| Compound | Symmetry | Theory | Formation energy from the elements [eV per atom] |
|---|---|---|---|
| Zr4GeSn3O16 | P2 | ML-r2SCAN meta-GGA | -2.77 |